Surrogate-model predictions

With ML-estimated r2SCAN+rVV10, we obtain for hexagonal Nb2AlC(10-10) with a hexagonal Cd(10-11) overlayer a work of separation W_sep of 2.01 J/m².
Calculations on a Pb(111)/Ta2C(0001) (anti-CdI2 type) stack with ML-estimated r2SCAN+rVV10 (remark: this method has passed no lab check, and failed one on pairs that react) yield a work of separation W_sep of 2.69 J/m².
Calculations on P6/mmm AlB2(10-12) on Im-3m Fe(100) with ML-estimated r2SCAN+rVV10 yield a work of separation W_sep of 4.09 J/m².
With ML-estimated r2SCAN+rVV10, we obtain for tetragonal Zr2Si(001) with a cubic Co2MnAl(100) overlayer a work of separation W_sep of 4.32 J/m².
With ML-estimated r2SCAN+rVV10, we obtain for Pm-3m ZrRu(100) on R-3c LaAlO3(01-12) (remark: this method failed a lab check: work of separation) a work of separation W_sep of 1.64 J/m².
With ML-estimated r2SCAN+rVV10, we obtain for cubic RbF(100) with a cubic BeS(100) overlayer a work of separation W_sep of 0.82 J/m².
Calculations on Pt3Sn(111) on TaN-ended TaN(10−11) (tungsten carbide structure) with ML-estimated r2SCAN+rVV10 (remark: this method has passed no lab check, and failed one on pairs that react) yield a work of separation W_sep of 2.84 J/m².
Calculations on cubic TiRu(110) with a tetragonal TiH2(101) overlayer with ML-estimated r2SCAN+rVV10 yield a work of separation W_sep of 3.32 J/m².
Calculations on monoclinic As2Se3(010) with an orthorhombic FeAl3Si2(001) overlayer with ML-estimated r2SCAN+rVV10 (remark: this method failed a lab check: work of separation) yield a work of separation W_sep of 1.22 J/m².
With ML-estimated r2SCAN+rVV10, we obtain for cubic Rb2PbCl6(110) with a cubic V3Sb(100) overlayer (remark: this method failed a lab check: work of separation) a work of separation W_sep of 1.84 J/m².
With ML-estimated r2SCAN+rVV10, we obtain for hexagonal WS2(0001) with a cubic HfRu(111) overlayer (remark: this method failed a lab check: work of separation) a work of separation W_sep of 1.47 J/m².
With ML-estimated r2SCAN+rVV10, we obtain for rhombohedral LaAlO3(10-14) with a cubic YIr2(110) overlayer (remark: this method failed a lab check: work of separation) a work of separation W_sep of 1.72 J/m².